Estimates, from a fitted model

# ML-estimated bulk modulus K [GPa]; ML-estimated formation enthalpy [eV/at.]; ML-estimated Debye temperature [K]; ML-estimated melting temperature [kelvin]
CaO$_{12}$Ru$_7$: 240 -1.3 509 1669
In1.04Ni2.96: 150 -0.12 301 1339
cubic Mn$_2$Sm (Fd$\bar{3}$m): 68 -0.06 248 1315
Ir$_{0.95}$Cu$_{0.05}$O$_2$: 290 -0.8 416 1748
CNi$_3$Ti$_3$: 200 -0.56 470 1697
Au$_4$Ir: 190 0.14 180 1322
Si0.9Pb0.1: 90 0.06 429 1200
CsCrV$_2$H$_3$CO$_{10}$: 38 -1.9 338 990